Output of a DFT surrogate for possibly hypothetical materials.

crystal & space group & method & highest zone-centre LO frequency [cm-1] \\
\hline
hexagonal BaMg(CO$_3$)F$_2$ & P6$_3$/m & ML-DFT (r2SCAN) & 1518 \\
monoclinic Ba$_4$SrSn$_{12}$PtCO$_{21}$ & C2/m & ML-DFT (r2SCAN) & 1096 \\
Co2MnF6 & P-3m1 & ML-r2SCAN+U & 505 \\
monoclinic CsCuPSe$_3$ & P2$_1$/c & ML-DFT (r2SCAN) & 482 \\
rhombohedral YbNaO$_2$ (ytterbium sodium oxide) & R-3m & ML-DFT (r2SCAN) & 550 \\
trigonal CdZnO$_2$ (cadmium zinc oxide) & P3m1 & ML-DFT (r2SCAN) & 556 \\
orthorhombic BaSrCu$_2$S$_3$ (barium strontium copper sulfide) & Pmmm & ML-DFT (r2SCAN) & 315 \\
cubic Y$_3$Bi$_5$O$_{12}$ (yttrium bismuth oxide) & I-43m & ML-DFT (r2SCAN) & 652 \\
orthorhombic FeSb$_2$Se$_4$ & Pnma & ML-DFT (r2SCAN) & 239 \\
orthorhombic Sc$_3$ZnReO$_8$ (scandium zinc rhenium oxide) & C222$_1$ & ML-DFT (r2SCAN) & 771 \\
monoclinic NaYMgWO$_6$ & P2$_1$ & ML-DFT (r2SCAN) & 854 \\
trigonal AlBiSO$_6$ & P3$_2$ & ML-DFT (r2SCAN) & 1098 \\
orthorhombic germanium(II) sulfide & Pca2$_1$ & ML-r2SCAN+rVV10 & 347 \\
orthorhombic Cs$_4$Br$_3$Cl & Cmmm & ML-r2SCAN+rVV10 & 153 \\
triclinic Hf$_7$TiO$_{16}$ (hafnium titanium oxide) & P1 & ML-DFT (r2SCAN) & 809 \\
triclinic Mg$_{15}$Ni$_5$O$_4$F$_{32}$ & P1 & ML-r2SCAN+U & 677 \\
orthorhombic Hf(SeO$_4$)$_2$ & Pnma & ML-DFT (r2SCAN) & 1048 \\
monoclinic BiAs$_3$O$_6$ & P2$_1$/m & ML-r2SCAN+rVV10 & 798 \\
monoclinic PoSeO$_4$ & P2$_1$/c & ML-DFT (r2SCAN) & 831 \\
cubic K$_6$MgBr$_8$ (potassium magnesium bromide) & Fm-3m & ML-r2SCAN+rVV10 & 231 \\
MgInBS4 & I-4 & ML-DFT (r2SCAN) & 656 \\
monoclinic CsBeH$_3$ (cesium beryllium hydride) & C2/m & ML-DFT (r2SCAN) & 1759 \\
Ra3TeO6 & R-3 & ML-DFT (r2SCAN) & 684 \\
SnMnSiO4 & P4122 & ML-r2SCAN+U & 930 \\